ML estimates for real and hypothetical materials.

With ML-HSE, we obtain for monoclinic Sn2OTe (space group Cm) an estimated band gap of 0.41 eV. With ML-HSE, we obtain for hexagonal Ru3O3P (space group P6_3/m) an estimated band gap of 0.00 eV. With ML-HSE, we obtain for orthorhombic ScBiBa2S5 (space group Cmc2_1) an estimated band gap of 2.28 eV. With ML-HSE, we obtain for triclinic C11H16N2O2SiW (space group P-1) an estimated band gap of 3.22 eV. Calculations on monoclinic ZnSbCl7 (space group C2) with ML-GW (G0W0@r²SCAN) yield an estimated band gap of 4.08 eV. With ML-HSE, we obtain for tetragonal Ru5Ir15InAl3U8 (space group P4mm) an estimated band gap of 0.00 eV. Calculations on trigonal SnZn3S2Br6 (space group P-3m1) with ML-HSE yield an estimated band gap of 2.57 eV. Calculations on orthorhombic BeZnMgO3 (space group Pbca) with ML-G0W0 with spin-orbit coupling yield an estimated band gap of 5.77 eV.